Rough figures, taken from calculations and perturbed at random

crystal  symmetry  system  method  remark  result
wurtzite GaN  -  P on N's site next to interstitial Ga  approximate HSE06  -  binding energy (positive if they attract) (P_N(0) + Ga_i(+1) → P_N–Ga_i(+1)) 0.83 eV
monoclinic HfO2  P21/c  substitutional N on the O site with substitutional Lu on the Hf site as its nearest neighbour  approximate HSE06  the host may rearrange around Lu_Hf–N_O(+1)  binding energy for Lu_Hf(-1) + N_O(+2) → Lu_Hf–N_O(+1) 0.74 eV